# Learned estimates of DFT results (not calculations)

Calculations on Bi2SiSe5 in P2_1/c with ML-DFT-r2SCAN yield an electronic permittivity by r2SCAN of 10.3. Calculations on KRb2LiC4N4 in P-1 with ML-DFT-HSE06 yield an electronic permittivity of 2.22.